Surrogate-model predictions

surrogate r2SCAN+rVV10 run on rhombohedral Bi3Se4(0001)/D03 LaMg3(100) finished: separation work = 2.37 J/m^2
surrogate r2SCAN+rVV10 run on Fm-3m ScS(100) on Pa-3 RuSe2(100) (remark: this method failed a lab check: work of separation) finished: separation work = 1.29 J/m^2
surrogate r2SCAN+rVV10 run on monoclinic TaS3(10-1)/rhombohedral RbTmO2(10-14) (remark: this method failed a lab check: work of separation) finished: separation work = 0.57 J/m^2
surrogate r2SCAN+rVV10 run on I4/mmm WSi2(110) on P21/c Ba2Bi2O5(10-1) (remark: this method failed a lab check: work of separation) finished: separation work = 1.35 J/m^2
surrogate r2SCAN+rVV10 run on cubic CoSi2(110)/cubic LaRu2(111) finished: separation work = 2.92 J/m^2
surrogate r2SCAN+rVV10 run on La(111) on TiSi2(010) (C49 structure) (remark: this method has passed no lab check, and failed one on pairs that react) finished: ideal work of separation (W_sep) = 2.7 J/m^2
surrogate r2SCAN+rVV10 run on Fm-3m ZrC(100) on I-42d SiO2(001) (remark: this method failed a lab check: work of separation) finished: separation work = 2.93 J/m^2
surrogate r2SCAN+rVV10 run on hexagonal CrSb(10-10)/hexagonal Ta4AlC3(0001) finished: separation work = 3.11 J/m^2